Predictions of a model fitted to DFT for real and hypothetical materials (not calculations).

At the ML-r2SCAN+rVV10 with HSE06 band edges level, Cmcm ZrSi2(010) on Fm-3m CaS(100) (remark: this method failed a lab check) shows a Schottky barrier to the conduction band of 0.5 eV. At the ML-r2SCAN+rVV10 with HSE06 band edges level, the MnSb(10-10)/NdAlO<sub>3</sub>(10-11) interface (remark: this method failed a lab check; 4f levels left out) shows a Schottky barrier to the conduction band of 1.7 eV. According to ML-r2SCAN+rVV10 with HSE06 band edges, the HfSiS(001)/HfGeTe<sub>4</sub>(010) interface (remark: this method failed a lab check) has a Schottky barrier to the conduction band of 0.5 eV. According to ML-r2SCAN+rVV10 with HSE06 band edges, Fm-3m Au(111) on R-3c IrF3(0001) (remark: this method failed a lab check) has a Schottky barrier to the conduction band of 2.3 eV. At the ML-r2SCAN+rVV10 with HSE06 band edges level, the Ta(110)/CuAlS<sub>2</sub>(101) interface (remark: this method failed a lab check) shows a Schottky barrier to the conduction band of 1.4 eV. At the ML-r2SCAN+rVV10 with HSE06 band edges level, the Ta<sub>2</sub>N(10-10)/hexagonal MoTe<sub>2</sub>(0001) interface (remark: this method failed a lab check) shows a Schottky barrier to the conduction band of 0.3 eV. At the ML-r2SCAN+rVV10 with HSE06 band edges level, I41md NbP(001) on P-1 HfZrO4(001) [baddeleyite (001)] (remark: this method failed a lab check) shows a Schottky barrier to the conduction band of 1.2 eV. According to ML-r2SCAN+rVV10 with HSE06 band edges, the MoSi<sub>2</sub>(001)/TiO<sub>2</sub>(100) [P4<sub>2</sub>/mnm] interface (remark: this method failed a lab check) has a Schottky barrier to the conduction band of 0.5 eV. At the ML-r2SCAN+rVV10 with HSE06 band edges level, the Yb(110)/ScNbO<sub>4</sub>(010) interface (remark: this method failed a lab check) shows a Schottky barrier to the conduction band of 0.6 eV. At the ML-r2SCAN+rVV10 with HSE06 band edges level, the Hf<sub>5</sub>Te<sub>4</sub>(110)/CdSnAs<sub>2</sub>(100) interface (remark: this method failed a lab check) shows a Schottky barrier to the conduction band of -0.2 eV. According to ML-r2SCAN+rVV10 with HSE06 band edges, the Hf(10-10)/PrBr<sub>3</sub>(10-10) interface (remark: this method failed a lab check; 4f levels left out) has a Schottky barrier to the conduction band of 0.7 eV. According to ML-r2SCAN+rVV10 with HSE06 band edges, the ZrRu(100)/tetragonal BaTiO<sub>3</sub>(110) interface (remark: this method failed a lab check) has a Schottky barrier to the conduction band of 0.0 eV.